Estimated by a model fitted to DFT

Pm-3m HoMg(100) on top of R-3c Ni<sub>3</sub>C(10-14) by ML-predicted r²SCAN+rVV10 → interfacial work of separation 4 J/m²
P6/mmm ScB<sub>2</sub>(10-11) on top of I4/mmm SrGa<sub>4</sub>(103) by ML-predicted r²SCAN+rVV10 → interfacial work of separation 1.8 J/m²
Cmc2<sub>1</sub> Si<sub>2</sub>N<sub>2</sub>O(010) on top of P2<sub>1</sub>2<sub>1</sub>2<sub>1</sub> As<sub>2</sub>O<sub>5</sub>(101) by ML-predicted r²SCAN+rVV10 → interfacial work of separation 2 J/m²
Pm-3m LuPd(100) on Pm-3m Sr3BiN(100) by ML-predicted r²SCAN+rVV10 (remark: this method failed a lab check: work of separation) → interfacial work of separation 1.2 J/m²
Pd(001) on top of YPO<sub>4</sub>(100) (zircon type) by ML-predicted r²SCAN+rVV10 (remark: this method failed a lab check: a work of adhesion's change between two substrates) → interfacial work of separation 0.9 J/m²
P6<sub>3</sub>/mmc Ho(0001) on top of P2/c InNbO<sub>4</sub>(010) by ML-predicted r²SCAN+rVV10 (remark: this method failed a lab check: work of separation) → interfacial work of separation 3 J/m²
P-3m1 SiTe2(01-11) on P-6m2 GaSe(0001) by ML-predicted r²SCAN+rVV10 (remark: this method failed a lab check: work of separation) → interfacial work of separation 0.2 J/m²
Fm-3m Ag(111) on top of P4/nmm BiOF(001) by ML-predicted r²SCAN+rVV10 (remark: this method failed a lab check: work of separation) → interfacial work of separation 0.6 J/m²